amorphous PrN on GaN was studied in ML-r2SCAN with hybrid band edges (remark: a learned potential made the glass; this method failed a lab check; 4f levels left out), where its conduction-edge offset (PrN relative to GaN) equals 0.0 eV.
the a-Al₀.₉La₀.₁O₁.₅/Ge interface was studied in ML-r2SCAN with hybrid band edges (remark: a learned potential made the glass; this method failed a lab check), where its conduction-edge offset (Al₀.₉La₀.₁O₁.₅ relative to Ge) equals 2.9 eV.
Within ML-r2SCAN with hybrid band edges, the a-Ta₀.₇B₀.₃O₂.₂/ML MoS₂ interface (remark: a learned potential made the glass; this method failed a lab check) is found to have a conduction-edge offset (Ta₀.₇B₀.₃O₂.₂ relative to MoS₂) of 1.2 eV.
Within ML-r2SCAN with hybrid band edges, the a-Si₀.₈La₀.₂O₁.₁₆N₀.₅/4H-SiC interface (remark: a learned potential made the glass; this method failed a lab check) is found to have a conduction-edge offset (Si₀.₈La₀.₂O₁.₁₆N₀.₅ relative to 4H-SiC) of 2.1 eV.
the a-Ga₀.₉Be₀.₁O₁.₄₅/GaN interface was studied in ML-r2SCAN with hybrid band edges (remark: a learned potential made the glass; this method failed a lab check), where its conduction-edge offset (Ga₀.₉Be₀.₁O₁.₄₅ relative to GaN) equals 0.5 eV.
Within ML-r2SCAN with hybrid band edges, the a-Sc₀.₉Ba₀.₁O₁.₄₅/GaN interface (remark: a learned potential made the glass; this method failed a lab check) is found to have a conduction-edge offset (Sc₀.₉Ba₀.₁O₁.₄₅ relative to GaN) of 1.8 eV.
amorphous Sm0.6Y0.4O1.5 on GaN was studied in ML-r2SCAN with hybrid band edges (remark: a learned potential made the glass; this method failed a lab check; 4f levels left out), where its conduction-edge offset (Sm₀.₆Y₀.₄O₁.₅ relative to GaN) equals 1.3 eV.
the a-Si₀.₅Al₀.₅O₁.₅N₀.₁₇/GaN interface was studied in ML-r2SCAN with hybrid band edges (remark: a learned potential made the glass; this method failed a lab check), where its conduction-edge offset (Si₀.₅Al₀.₅O₁.₅N₀.₁₇ relative to GaN) equals 3.4 eV.